Task: estimate the ML model of a learned potential result for amorphous strontium silicon lanthanum oxide (Sr0.57Si0.38La0.05O1.405).
Answer: density (d) 3.95 g/cm^3

Q: What does an ML model of a learned potential give for amorphous Au59Al33Ti8 oxide?
A: The density (d) is 4.56 g/cm^3.

Q: What does an ML model of a learned potential give for a-Ta23Si10.3O43.3N23.3?
A: The density (d) is 6.08 g/cm^3.

Q: What does an ML model of a learned potential give for a-Ge-Te-Sb (22 at.% Te and 21 at.% Sb, balance Ge)?
A: The density (d) is 5.36 g/cm^3.